Q: What does ML-r²SCAN+rVV10 with HSE06 band edges give for Ge(100) covered by IrF3(01-12), lattice match 3?
A: The conduction band lineup (IrF3 measured from Ge) is 1.55 eV.

Q: What does ML-r²SCAN+rVV10 with HSE06 band edges give for Li2PdO2(001) covered by AgAlTe2(110)?
A: The conduction band lineup (AgAlTe2 measured from Li2PdO2) is -0.14 eV.

Q: What does ML-r²SCAN+rVV10 with HSE06 band edges give for Fm-3m CaTe(100) on P63mc CdS(11-20)?
A: The conduction band lineup (CaTe measured from CdS) is 0.95 eV.

Q: What does ML-r²SCAN+rVV10 with HSE06 band edges give for Fm-3m NaCl(100) on I-42d CuBSe2(101)?
A: The conduction band lineup (NaCl measured from CuBSe2) is 0.91 eV.

Task: estimate the ML-r²SCAN+rVV10 with HSE06 band edges result for Cu2ZnSnS4(100) covered by AlGa3N4(010) [wurtzite (11-20)], lattice match 2.
Answer: conduction band lineup (AlGa3N4 measured from Cu2ZnSnS4) 1.16 eV

Task: estimate the ML-r²SCAN+rVV10 with HSE06 band edges result for Y3TaO7(110) covered by Cu2ZnGeSe4(001).
Answer: conduction band lineup (Cu2ZnGeSe4 measured from Y3TaO7) -1.41 eV

Task: estimate the ML-r²SCAN+rVV10 with HSE06 band edges result for P63/mmc BN(0001) on P213 ZrOS(100).
Answer: conduction band lineup (BN measured from ZrOS) 0.83 eV

Q: What does ML-r²SCAN+rVV10 with HSE06 band edges give for F-43m GaSb(111)A on I41/amd YVO4(100)?
A: The conduction band lineup (GaSb measured from YVO4) is 0.43 eV.

Q: What does ML-r²SCAN+rVV10 with HSE06 band edges give for RbCl(100) covered by SrMg2Bi2(0001)?
A: The conduction band lineup (SrMg2Bi2 measured from RbCl) is -0.52 eV.

Q: What does ML-r²SCAN+rVV10 with HSE06 band edges give for tetragonal HfO2(001) covered by Cu3TaSe4(110)?
A: The conduction band lineup (Cu3TaSe4 measured from HfO2) is -0.24 eV.

Q: What does ML-r²SCAN+rVV10 with HSE06 band edges give for SnO2(100) covered by SrS2(001), lattice match 2?
A: The conduction band lineup (SrS2 measured from SnO2) is 2.53 eV.

Task: estimate the ML-r²SCAN+rVV10 with HSE06 band edges result for In4Sn3O12(001) covered by tetragonal BaTiO3(110).
Answer: conduction band lineup (BaTiO3 measured from In4Sn3O12) 1.21 eV